Estimated by a model fitted to DFT

Calculations on cubic TiN(100) on tetragonal Fe2B(211) with ML-r2SCAN+rVV10 yield a work of separation per unit area of 2.3 J m⁻².

With ML-r2SCAN+rVV10, we obtain for I-4 Ni3P(100) on Fm-3m PbS(100) (remark: this method failed a lab check: work of separation) a work of separation per unit area of 1.59 J m⁻².

Calculations on hexagonal Ru2B3(10-11) on spinel ZnCr2O4(100) with ML-r2SCAN+rVV10 (remark: this method failed a lab check: work of separation) yield a work of separation per unit area of 2.73 J m⁻².

With ML-r2SCAN+rVV10, we obtain for Cd(0001) on N-ended TaN(0001) (tungsten carbide structure) (remark: this method has passed no lab check, and failed one on pairs that react) an interface separation energy of 1.53 J m⁻².

Calculations on hexagonal Ru(0001) on monoclinic ZnSiO3(100) with ML-r2SCAN+rVV10 (remark: this method failed a lab check: work of separation) yield a work of separation per unit area of 1.38 J m⁻².

Calculations on cubic Rb2SnCl6(111) on orthorhombic Sr2PdO3(001) with ML-r2SCAN+rVV10 yield a work of separation per unit area of 0.42 J m⁻².

With ML-r2SCAN+rVV10, we obtain for the MoN(0001)/Pt(111) interface (remark: this method has passed no lab check, and failed one on pairs that react) an interface separation energy of 2.84 J m⁻².

With ML-r2SCAN+rVV10, we obtain for orthorhombic ScGe2(021) on cubic LiI(110) (remark: this method failed a lab check: work of separation) a work of separation per unit area of 0.48 J m⁻².

Calculations on cubic VN(100) on cubic Nb3Pt(110) with ML-r2SCAN+rVV10 yield a work of separation per unit area of 3.81 J m⁻².

With ML-r2SCAN+rVV10, we obtain for P-3m1 PtTe2(0001) on R-3m AgScO2(0001) (remark: this method failed a lab check: work of separation) a work of separation per unit area of 1.09 J m⁻².

With ML-r2SCAN+rVV10, we obtain for hexagonal Zr5Al3C(10-10) on hexagonal La(0001) a work of separation per unit area of 2.43 J m⁻².

With ML-r2SCAN+rVV10, we obtain for P213 RuSi(110) on I-42d AgInS2(110) a work of separation per unit area of 1.61 J m⁻².

Calculations on hexagonal Cd(0001) on cubic HfO2(110) with ML-r2SCAN+rVV10 (remark: this method failed a lab check: work of separation) yield a work of separation per unit area of 0.66 J m⁻².

With ML-r2SCAN+rVV10, we obtain for tetragonal YB4(100) on hexagonal NbSi2(0001) a work of separation per unit area of 2.63 J m⁻².

With ML-r2SCAN+rVV10, we obtain for hexagonal MoN(10-10) on orthorhombic InGaN2(100) [wurtzite (11-20)] (remark: this method failed a lab check: work of separation) a work of separation per unit area of 2.5 J m⁻².

With ML-r2SCAN+rVV10, we obtain for P63/mmc Er(10-11) on P63mc GaN(10-10) (remark: this method failed a lab check: work of separation) a work of separation per unit area of 3.24 J m⁻².

With ML-r2SCAN+rVV10, we obtain for P-3m1 Ge2Sb2Te5(0001) on R-3m Sb2Te3(0001) a work of separation per unit area of 0.33 J m⁻².

With ML-r2SCAN+rVV10, we obtain for R-3m RbLuSe2(10-14) on P-3m1 Mg3Sb2(0001) a work of separation per unit area of 0.76 J m⁻².

Calculations on bcc Li(110) on orthorhombic TiGe2(010) with ML-r2SCAN+rVV10 yield a work of separation per unit area of 1.64 J m⁻².

With ML-r2SCAN+rVV10, we obtain for α-Ti3AlC2(0001) on hexagonal Hf(10-10) a work of separation per unit area of 3.81 J m⁻².

Calculations on Hf(0001) on Ta3N5(110) (pseudobrookite structure) with ML-r2SCAN+rVV10 (remark: this method failed its lab check) yield an interface separation energy of 3.23 J m⁻².

With ML-r2SCAN+rVV10, we obtain for tetragonal ZrSiSe(001) on orthorhombic SrSnO3(010) (remark: this method failed a lab check: work of separation) a work of separation per unit area of 0.45 J m⁻².

Calculations on the MoSi2(001)/Ce(111) interface with ML-r2SCAN+rVV10 (remark: this method has passed no lab check, and failed one on pairs that react) yield an interface separation energy of 3.24 J m⁻².

With ML-r2SCAN+rVV10, we obtain for rock-salt GdSb(100) on orthorhombic CaBr2(100) (remark: this method failed a lab check: work of separation) a work of separation per unit area of 0.63 J m⁻².